Properties predicted by machine learning for possibly hypothetical materials (not calculations)

Compound & Symmetry & System & Theory & Remark & Result \\
\hline
BaZr0.75Sn0.25O3/PbHf0.25Sn0.75O3 heterojunction on a (001) BaZr0.75Sn0.25O3 substrate & - & - & an ML model of a dielectric-dependent hybrid+SOC & this method failed a lab check & conduction band offset Ec(second layer) − Ec(first layer) -1.28 eV \\
Cu(100) contact to single-layer GeSe & - & - & ML-r2SCAN+rVV10 & - & work per unit area to rigidly separate the interface 1.34 J/m^2 \\
Pa2SnAu3 & Fmmm & neutral tin monovacancy (V_Sn), μ_Sn at the Sn-rich limit & ML-DFT (PBEsol) & - & formation energy E_f 2.27 eV \\
cubic NaCl(100) contacted by cubic CuAu3(110), lattice match 3 & - & - & ML-r2SCAN+rVV10 with HSE06 band edges & this method failed a lab check & n-type Schottky barrier 2.72 eV \\
TiAl(101) on SnO2(110) (rutile structure) & - & - & ML-r2SCAN+rVV10 with HSE06 band edges & - & n-type Schottky barrier -0.51 eV \\
(150)-oriented Tb4BiS2 surface & Cmcm & - & ML-DFT (r2SCAN) & - & surface energy σ 0.91 J/m^2 \\
(22-1)-oriented Sc31InO32(O2)16 surface & Cm & from the bulk band edges & ML-DFT (r2SCAN) & - & IP 6.09 eV \\
Zr6Sc4Ga5Pt5 & R-3 & - & ML-DFT (r2SCAN) & - & predicted band-gap energy 0.00 eV \\
U2Co3Al & R-3m & - & ML-r2SCAN+rVV10 & - & plasma frequency 3.18 eV \\
Si5Se4S2O4 & C2221 & - & ML-DFT (r2SCAN) & - & mh* 2.27 mₑ \\
triclinic In4Sn3O12(001)/tetragonal CoF2(100) heterostructure & - & - & ML-r2SCAN+rVV10 with HSE06 band edges & - & valence band offset Ev(film) − Ev(substrate) -0.85 eV \\
TaNbS3 & P4/nmm & - & ML-DFT (r2SCAN) & - & plasma frequency 2.69 eV \\
a-AlSiON (23.4 at.% Al, 14.3 at.% Si, 59.1 at.% O and 3.1 at.% N) & - & - & ML-DFT (r2SCAN) & a learned potential made the glass & predicted electronic gap counting tail states 3.92 eV \\
amorphous Zn0.7Y0.3O0.7N0.3/single-layer MoTe2 interface & - & - & ML-r2SCAN with hybrid band edges & a learned potential made the glass; this method failed a lab check & conduction-band offset ΔEc (insulator relative to the semiconductor) 0.88 eV \\
(010)-oriented Ag2ZnH4 surface & Pmn21 & from the bulk band edges & ML-r2SCAN+rVV10 & - & IP 5.55 eV \\
Bi4SeS5 & C2/m & - & ML-r2SCAN+rVV10 & - & modulus of elasticity in shear 18.4 GPa \\